The following values are all machine-learning estimates of the named functional's results, rather than calculations or measurements. Some random noise has been added.

For reference, the estimated r2SCAN+rVV10 work of adhesion (energy per area to part the interface into relaxed surfaces, leaving the impurity where the energy is lower) for PbF2(111) (fluorite structure) covered first with a sheet density of 5.8e14 N atoms per cm² and then with CuPd(110) (remark: this method failed a lab check: a work of adhesion's change between two substrates) is about 0.3 J/m2.
Estimated r2SCAN work of separation (relaxed, with the impurity staying on whichever surface gives the lower energy) for Ir(111) on B-ended VB2(0001) (aluminium diboride structure) with an amount of P equivalent to 1/4 ML where the two meet (remark: not checked against measurements): 1.6 J/m2.
The predicted relaxed work of separation for MoSi-ended A15-type Mo3Si(001) covered first with 4.2 Cl atoms per square nanometre and then with Cu(111) (remark: not checked against measurements), using estimated r2SCAN, is 0.1 J/m2.
In estimated HSE06, the binding energy (cost of moving the two defects far apart, all species neutral) associated with the Ge_Ti substitutional defect directly beside As at a site normally held by O in anatase TiO2 is 0.3 eV.
For Pd(111) on polar orthorhombic hafnia-type HfO2(210) with 1.4e15 atoms/cm² of Ti trapped beneath the film (remark: this method failed a lab check: a work of adhesion's change between two substrates), we find the estimated r2SCAN+rVV10 work of adhesion (energy per area to part the interface into relaxed surfaces, leaving the impurity where the energy is lower) to be about 3.3 J/m².
Method: estimated HSE06; property: neutral binding energy (referenced to the two isolated neutral defects, positive if pairing is favoured); structure: a complex of the N_i defect and one P atom in place of a host O atom at nearest-neighbour separation in monoclinic HfO2; value: 3.7 eV.
For Ca on the Si sublattice adjacent to Ti on the Zr sublattice in ZrSiO4 (I41/amd), the binding energy (separated minus paired, all defects neutral) at the estimated HSE06 level of theory is about 0.8 eV.
This section concerns one vanadium atom in an interstitial position at an interface site in the HfZn2/Si(001) stack (remark: an idealized interface), whose segregation energy (negative when the best interface site is more stable than a site inside the semiconductor) in estimated r2SCAN is -2.8 eV.
Property: binding energy (energy released when two neutral defects form a neutral pair); system: the Sc interstitial directly beside the H_i defect in SiGe (F-43m); estimated HSE06 value: 1.3 eV.
For CuAu(101) on monoclinic tungsten trioxide-type WO3(001) with 7.4 atoms of B per square nanometre between them (remark: this method failed a lab check: a work of adhesion's change between two substrates), the work of separation after relaxation at the estimated r2SCAN+rVV10 level of theory is 1.23 J/m2.
Checked the estimated r2SCAN+rVV10 separation energy per unit area (after relaxation, impurity kept on the side that minimizes the energy) for TiN(001)/Al-ended V2AlC(0001) (211 MAX structure) with B at 0.45 monolayer coverage between film and substrate (remark: this method has passed no lab check, and failed one on pairs that react) and got 2.3 J/m2.
Turning to an interstitial B atom in the first coordination shell of Sc substituting for Si in Si (Fd-3m), the estimated HSE06 pair dissociation energy (energy needed to split the neutral pair into isolated neutral defects) amounts to about 4.1 eV.
The estimated HSE06 functional places the pair binding energy (neutral charge states, negative if unbound) for As at a site normally held by O with an extra Fe atom between lattice sites as its nearest neighbour in fluorite CeO2 at about 2.3 eV.
For the relaxed film-substrate work of separation of CaF2(110) (fluorite structure) coated with La(111), with an amount of S equivalent to 1.60 ML at the boundary (remark: this method failed a lab check: a work of adhesion's change between two substrates), estimated r2SCAN+rVV10 yields 0.49 J/m².
The neutral-pair binding energy that estimated HSE06 assigns to one Cu atom in place of a host W atom and substitutional Au on the W site on neighbouring sites in bulk 2H-WS2 is 1.0 eV.
Estimated HSE06 predicts the pair binding strength (energy by which the neutral pair lies below its separate neutral constituents) for a complex of Al substituting for Mo and an empty Se lattice site at nearest-neighbour separation in monolayer MoSe2 to be about 1.84 eV.
